Machine-learning estimates, not calculations

{"formula": "YLF(112)/lead(001) interface", "xc": "estimated r²SCAN+rVV10", "remark": "this method failed a lab check: a work of adhesion's change between two substrates", "work of separation [J/m²]": 0.25}
{"formula": "Pm-3m yttrium hexaboride (111)/I4/mmm molybdenum disilicide (110) interface", "xc": "estimated r²SCAN+rVV10", "work of separation [J/m²]": 2.44}
{"formula": "P63/mmc cadmium(0001)/I-4 trinickel phosphide (100) interface", "xc": "estimated r²SCAN+rVV10", "work of separation [J/m²]": 1.94}
{"formula": "Cmcm zirconium disilicide (021)/P63/mmc strontium(10-10) interface", "xc": "estimated r²SCAN+rVV10", "work of separation [J/m²]": 1.94}
{"formula": "Pm-3m CoGa(111) on Pm-3m NdCd(100)", "xc": "estimated r²SCAN+rVV10", "work of separation [J/m²]": 3.75}
{"formula": "P63/mmc thulium(0001)/P-3m1 lanthanum oxysulfide (0001) interface", "xc": "estimated r²SCAN+rVV10", "remark": "this method failed a lab check: work of separation", "work of separation [J/m²]": 1.76}
{"formula": "Pm-3m LuMg(100)/I-42d silver gallium telluride (101) interface", "xc": "estimated r²SCAN+rVV10", "remark": "this method failed a lab check: work of separation", "work of separation [J/m²]": 2.4}
{"formula": "Cmc21 Ag2GeS3(010)/Cccm SrGa2Te4(010) interface", "xc": "estimated r²SCAN+rVV10", "work of separation [J/m²]": 0.57}
{"formula": "Pnma SRO(100)/Fd-3m LaRu2(110) interface", "xc": "estimated r²SCAN+rVV10", "work of separation [J/m²]": 3.46}
{"formula": "P63/mmc vanadium phosphide (10-10)/P63mc beryllium oxide (10-10) interface", "xc": "estimated r²SCAN+rVV10", "remark": "this method failed a lab check: work of separation", "work of separation [J/m²]": 0.4}
{"formula": "R-3m KLaO2(10-14)/P4/mbm rubidium tetrafluoroaluminate (001) interface", "xc": "estimated r²SCAN+rVV10", "work of separation [J/m²]": 0.31}
{"formula": "Pnnm nickel diantimonide (010)/Pm-3m LaMg(100) interface", "xc": "estimated r²SCAN+rVV10", "work of separation [J/m²]": 2.97}